# Output of a DFT surrogate

At the ML-hybrid DFT (HSE06) level, CdPu₂Cs₂S₆ (space group C2/m) shows an estimated energy band gap of 1.73 eV.
At the ML-hybrid DFT (HSE06) level, Y₂S₂Se (space group P6₃/mmc) shows an estimated energy band gap of 2.46 eV.
According to ML-DD-r2SCANH with spin-orbit coupling, BiH₉C₃ (space group P1) has an estimated energy band gap of 5.12 eV.
At the ML-hybrid DFT (HSE06) level, Ir₄Cu₃Al₂Sc₁₂Mg₃ (space group R-3m) shows an estimated energy band gap of 0.00 eV.
At the ML-hybrid DFT (HSE06) level, RuIrSbOS2 (space group P21) shows an estimated energy band gap of 1.66 eV.
At the ML-hybrid DFT (HSE06) level, Cs2Rb3K2Ag8V5O20 (space group I-42m) shows an estimated energy band gap of 3.15 eV.
At the ML-hybrid DFT (HSE06) level, YBiO (space group P4/nmm) shows an estimated energy band gap of 0.00 eV.
At the ML-hybrid DFT (HSE06) level, NiBaO₃ (space group P6₃/mmc) shows an estimated energy band gap of 3.22 eV.
According to ML-hybrid DFT (HSE06), SrCa₁₇O₁₈ (space group P4/mmm) has an estimated energy band gap of 5.28 eV.
At the ML-hybrid DFT (HSE06) level, Au₃Cu₃Mg₉Y₁₂Sr₂ (space group Pmm2) shows an estimated energy band gap of 0.00 eV.
According to ML-hybrid DFT (HSE06), Rb₃AsO₃S (space group R3c) has an estimated energy band gap of 4.59 eV.
According to ML-hybrid DFT (HSE06), Hf15SiO32 (space group P1) has an estimated energy band gap of 5.88 eV.